Estimates, from a fitted model

Columns: ML-estimated highest optical phonon frequency [cm⁻¹]; ML-estimated total thermal conductivity [W/(cm K)]
Ca4ZrAs4 = 290 0.019
CsLi3(IrO3)2 = 710 0.025
Fe2NiS4 = 380 0.039
TiC6 (P6/mmm) = 1400 0.59
Tb2MnCuO6 = 640 0.024
GeTiO4 = 860 0.050
Tb2Te3 = 160 0.011
IF3 = 600 0.011